Calculated results with some random noise added

When Au_Si–Li_i in Si is calculated with approximate HSE, the binding energy (positive if bound) for (Au_Si-Li_i)⁻¹ formed from Au_Si⁻¹ + Li_i⁺¹ + e⁻ is 1.55 eV. When interstitial C diffusion in HfO2 (space group P2_1/c) (monoclinic, q = +4) is calculated with approximate r²SCAN, the migration energy along [0 0 1] is 0.95 eV. When the Na–vacancy pair moving on the Zn sublattice in ZnTe (q = -3) is calculated with approximate r²SCAN (remark: The guest and the vacancy have formal charges of one sign, so they may repel, and be kept together only by the definition; In r2SCAN a form with the empty site further from the guest, or the host further rearranged, lies up to 0.2 eV below the lowest compact form), the 3D migration barrier is 1.49 eV. When interstitial Ar diffusion in WS2 (space group P6_3/mmc) (bulk 2H, q = 0) is calculated with approximate HSE (remark: r2SCAN's barrier changed by -0.38 eV from the smaller supercell to the larger, so it may not be converged in the cell's size), the E_mig within the (0 0 1) plane is 1.61 eV.